1. YMoP2 (R-3m), (10-14) surface plane: ML-r2SCAN work function 3.79 eV
2. InAl3Sb4 (P-43m), Ba incorporated on the In sublattice (Ba_In): an ML model of the study of a defect (r²SCAN+rVV10, against HSE06's band edges) (remark: further charges may be stable) defect's formation energy in mid-gap, under the growth that favours it 2.78 eV
3. MoSi2 (110) (I4/mmm)/ZnAl2O4 (110) (Fd-3m), lattice match 4: ML-r²SCAN+rVV10 with HSE06 band edges (remark: this method failed a lab check) electron barrier 2.40 eV
4. Ni8Co5Te7O28 (P1), neutral O vacancy (V_O), O-rich conditions: ML-r²SCAN+U formation energy 2.91 eV
5. RbGa4Co23Ni6W (P4/mmm): ML-r2SCAN bulk modulus 109 GPa
6. Sr3Ga2N4 (P212121): ML-r2SCAN mean electron effective mass 0.262 m_e
7. CsBaBi2O6 (Fm-3m), (211) surface plane: ML-r2SCAN surface energy 0.73 J/m2
8. Hg3(AlO3)2 (R-3c): ML-r²SCAN and r²SCAN+rVV10 static dielectric constant 9.7
9. non-crystalline SiO2-K2O-WO3-TiO2 (22.7 mol% K2O, 17.2 mol% WO3 and 14.7 mol% TiO2, balance SiO2): ML-r²SCAN+rVV10 (remark: a learned potential made the glass) formation energy -2.74 eV/atom
10. non-crystalline Te54Se31Ge15: ML-r²SCAN with HSE06's shift (remark: a learned potential made the glass; this method failed a lab check) estimated Tauc gap 0.83 eV
11. Bi3BO6 (R-3): ML-r2SCAN electronic permittivity 5.27
12. Ti (10-11)/1L-MoSe2 contact: ML-r²SCAN+rVV10 with HSE06 band edges (remark: this method failed a lab check) electron barrier 0.88 eV